Surrogate-model predictions

ferroelectric orthorhombic HfO2, extra, interstitial Li atom paired with interstitial Li | estimated HSE06 | Fermi-level-dependent binding energy at the conduction band's bottom 0.31 eV
3C-SiC, interstitial F atoms in charge state +1 | surrogate r2SCAN | migration barrier 2.33 eV